These calculated values have been blurred a little, so none is exact

crystal; symmetry; case; functional; result
monoclinic HfO2; -; Ba_{Hf}–N_{O} pair; approximate HSE06; complex binding energy (Ba_{Hf}^{2-} + N_{O}^{-} ⇌ (Ba_{Hf}–N_{O})^{3-}, positive = bound) -1.09 eV
sinoite (Si2N2O); -; C_{N}–H_{i} pair; approximate HSE06; complex binding energy (C_{N}^{-} + H_{i}^{+} ⇌ (C_{N}–H_{i})^{0}, positive = bound) 2.76 eV
gallium nitride GaN; -; C_{N}–Ge_{Ga} pair; approximate HSE06; complex binding energy (neutral pair from neutral constituents, positive = bound) 3.78 eV
MgO; Fm-3m; vacancy of O next to a vacancy of O; approximate HSE06; complex binding energy (V_{O}^{+} + V_{O}^{+} ⇌ (V_{O}–V_{O})^{2+}, positive = bound) -0.52 eV